# Estimates from a network trained on simulations for possibly hypothetical materials (not calculations)

According to ML-r2SCAN, the MgAuSb(11-23) surface (#186) has a work function of 4.1 eV.

At the ML-r2SCAN level, the (011) surface of HfBeSi (Pnma) shows a work function of 4.1 eV.

At the ML-r2SCAN+rVV10 level, the BaIn2Si2(100) surface (#137) shows a work function of 3.6 eV.

According to ML-r2SCAN, the (001) surface of Mg2Pt2Ge (C2/c) has a work function of 4.0 eV.

At the ML-r2SCAN level, the (010) surface of TiPdCu2 (Pmmn) shows a work function of 4.6 eV.

At the ML-r2SCAN level, the Zr2CuSc4(170) surface (#63) shows a work function of 3.5 eV.

According to ML-LDA, the Na5Pb(001) surface (#12) has a work function of 2.8 eV.

According to ML-r2SCAN+rVV10, the Hf2In3Te2(10-10) surface (#194) has a work function of 4.1 eV.